Approximate values: calculated results with some random noise added.

Using approximate dielectric-dependent hybrid + SOC, we find that the conduction-band edge of KNbO₃ above that of Ba₀.₅Sr₀.₅Hf₀.₂₅Ti₀.₇₅O₃ for the Ba₀.₅Sr₀.₅Hf₀.₂₅Ti₀.₇₅O₃/KNbO₃ interface, coherently strained to (001)-oriented SrTiO₃ (remark: this method failed a lab check: barrier for electrons) is -0.8 eV.
Next is the InAs₁₋ₓPₓ (x = 0.25)/InₓGa₁₋ₓAs (x = 0.9375) interface, coherently strained to (001)-oriented GaSb, where approximate HSE06 + SOC puts the conduction-band edge of In₀.₉₃₇₅Ga₀.₀₆₂₅As above that of InAs₀.₇₅P₀.₂₅ at 0.0 eV.
If approximate dielectric-dependent hybrid + SOC is used for BiSc0.75In0.25O3/Sr0.5Pb0.5SnO3 on BiSc0.75In0.25O3(001) (remark: this method failed a lab check: barrier for electrons), the resulting conduction-band edge of Sr₀.₅Pb₀.₅SnO₃ above that of BiSc₀.₇₅In₀.₂₅O₃ is -0.4 eV.
Going by approximate HSE06 + SOC, the conduction-band edge of In₀.₈₁₂₅Ga₀.₁₈₇₅As₀.₄₃₇₅Sb₀.₅₆₂₅ above that of In₀.₁₈₇₅Al₀.₁₂₅Ga₀.₆₈₇₅Sb for the In₀.₁₈₇₅Al₀.₁₂₅Ga₀.₆₈₇₅Sb/In₀.₈₁₂₅Ga₀.₁₈₇₅As₀.₄₃₇₅Sb₀.₅₆₂₅ interface, coherently strained to (001)-oriented AlSb should be -0.68 eV.
The approximate HSE06 + SOC number for the conduction-band edge of Al₀.₈₇₅Ga₀.₁₂₅N above that of In₀.₀₆₂₅Al₀.₅₆₂₅Ga₀.₃₇₅N of In0.0625Al0.5625Ga0.375N/Al0.875Ga0.125N on GaN(0001) is about 0.91 eV.
